Q: What does an ML model of a dielectric-dependent hybrid with spin–orbit coupling give for the interface of KTaO<sub>3</sub> with SrSnO<sub>3</sub> on BaSnO<sub>3</sub>(001) (remark: this method failed a lab check)?
A: The hole barrier from the first layer into the second is 0.55 eV.

Task: estimate the ML model of a dielectric-dependent hybrid with spin–orbit coupling result for the interface of CaSnO<sub>3</sub> with BaSnO<sub>3</sub> on LaScO<sub>3</sub>(001) (remark: this method failed a lab check).
Answer: hole barrier from the first layer into the second -0.12 eV